{"formula": "LaBi3B4O12", "sg": "C2", "case": "one bismuth and one boron atom with their lattice sites swapped, charge: 0", "xc": "ML-r2SCAN meta-GGA", "antisite pair formation energy (nearby sites) [eV]": 2.30}
{"formula": "Pt2UO2(IO4)2", "sg": "P-1", "case": "one platinum and one uranium atom with their lattice sites swapped, charge: 0", "xc": "ML-r2SCAN meta-GGA", "antisite pair formation energy (nearby sites) [eV]": 2.98}
{"formula": "Ag3Cu", "sg": "Pm-3m", "case": "one silver and one copper atom with their lattice sites swapped, charge: 0", "xc": "ML-r2SCAN meta-GGA", "antisite pair formation energy (nearby sites) [eV]": -0.01}
{"formula": "ZnAu", "sg": "Pnma", "case": "one gold and one zinc atom with their lattice sites swapped, charge: 0", "xc": "ML-r2SCAN meta-GGA", "antisite pair formation energy (nearby sites) [eV]": 0.42}
{"formula": "Sr2Au2S6", "sg": "P21/c", "case": "one gold and one sulfur atom with their lattice sites swapped, charge: 0", "xc": "ML-r2SCAN meta-GGA", "antisite pair formation energy (nearby sites) [eV]": 1.78}
{"formula": "Sr2NiTeO6", "sg": "I4/m", "case": "one tellurium and one nickel atom with their lattice sites swapped, charge: 0", "xc": "ML-r2SCAN+U", "antisite pair formation energy (nearby sites) [eV]": 4.36}
{"formula": "Ta21S8", "sg": "I4/m", "case": "one tantalum and one sulfur atom with their lattice sites swapped, charge: 0", "xc": "ML-r2SCAN meta-GGA", "antisite pair formation energy (nearby sites) [eV]": 2.31}
{"formula": "UIr3As4", "sg": "P63/m", "case": "As and Ir on each other's sites, charge: 0", "xc": "ML-r2SCAN meta-GGA", "antisite pair formation energy (nearby sites) [eV]": 2.71}
{"formula": "LiMg2AlTe4", "sg": "I-42m", "case": "one lithium and one magnesium atom with their lattice sites swapped, charge: 0", "xc": "ML-r2SCAN+rVV10", "antisite pair formation energy (nearby sites) [eV]": 0.43}
{"formula": "BGaSb2", "sg": "R3m", "case": "Ga and B on each other's sites, charge: 0", "xc": "ML-r2SCAN+rVV10", "antisite pair formation energy (nearby sites) [eV]": 0.14}
{"formula": "CaHf14Ti5Hg12Ir2", "sg": "P4/mmm", "case": "Ti and Ir on each other's sites, charge: 0", "xc": "ML-r2SCAN meta-GGA", "antisite pair formation energy (nearby sites) [eV]": 0.70}
{"formula": "AgCd2AlTe4", "sg": "P-43m", "case": "one tellurium and one silver atom with their lattice sites swapped, charge: 0", "xc": "ML-r2SCAN+rVV10", "antisite pair formation energy (nearby sites) [eV]": 2.93}